These calculated values have been blurred a little, so none is exact

Compound, Space group, System, Theory, Remark, Result
"Hf0.5Zr0.5O2 in hafnia's polar orthorhombic form, with Hf and Zr in alternate (001) planes", -, Al occupying one Hf site with a vacancy left by a missing O atom as its nearest neighbour, approximate HSE06, -, -1/-3 ionization level above the VBM 5.64 eV
α-Al2O3, R-3c, O_i interstitial, approximate HSE06, -, transition level for 0/-2 relative to the VBM 4.51 eV
cubic BN, -, Si on B's site next to a vacancy of N, approximate HSE06, -, thermodynamic charge transition level (+1/0) from the valence band 2.87 eV
diamond, -, Ge on C's site next to interstitial C, approximate HSE06, -, energy of the 0/-1 transition above the valence band top 3.15 eV
HfSiO4, I41/amd, N on O's site next to Y on Hf's site, approximate HSE06, -, 0/-1 charge-state transition energy above the VBM 1.49 eV
monoclinic ZrO2, -, complex of aluminum replacing a zirconium atom and a H_i interstitial, approximate HSE06, the host may rearrange around Al_Zr–H_i(+2), +2/+1 ionization level above the VBM 0.5 eV
4H-SiC, P63mc, Cl_C-Mg_Si complex, approximate HSE06, -, transition level above valence band (0/-1) 2.51 eV
low quartz (SiO2), -, As occupying one Si site in the first coordination shell of Ge substituting for Si, approximate HSE06, -, thermodynamic charge transition level (+1/-1) from the valence band 4.65 eV
zinc-blende CdTe, F-43m, As substituting for Te in the first coordination shell of substitutional Ag on the Cd site, approximate HSE06, -, transition level for -1/-2 relative to the VBM 0.92 eV
diamond cubic Si, Fd-3m, S_Si substitutional defect directly beside one Al atom in place of a host Si atom, approximate HSE06, at or just beyond a band edge in HSE06, ε(0/-1) referenced to the valence band edge 1.23 eV
hexagonal La2O3, -, O atom at an interstitial site, approximate HSE06, the host may rearrange around O_i(+2), ε(+2/0) − E_V 0.9 eV
bixbyite Y2O3, -, nearest-neighbour configuration of the Si_Y substitutional defect and F at a site normally held by O, approximate HSE06, -, +3/+2 charge-state transition energy above the VBM 0.71 eV
monoclinic HfO2, -, single N interstitial in the first coordination shell of one F atom in place of a host O atom, approximate HSE06, F_O–N_i can rearrange into a lower defect, transition level above valence band (+3/+2) 2.03 eV
orthorhombic Si2N2O, -, B replacing a Si atom, approximate HSE06, -, (0/-1) level measured from the valence band maximum 1.01 eV
wurtzite BeO, -, B_Be-F_O complex, approximate HSE06, B_Be–F_O(-3) can rearrange into a lower defect; B_Be–F_O(-4) can rearrange into a lower defect; B_Be–F_O(-4) may not be converged; B_Be–F_O can rearrange into a lower defect, transition level for -3/-4 relative to the VBM 8.85 eV
wurtzite AlN, -, N_i-N_i pair, approximate HSE06, the host may rearrange around N_i–N_i(-4); N_i–N_i(-4) may not be converged; N_i–N_i(-6) is lower with its parts further apart; the host may rearrange around N_i–N_i(-6); N_i–N_i(-6) may not be converged; at or just beyond a band edge in HSE06, -4/-6 charge-state transition energy above the VBM 5.34 eV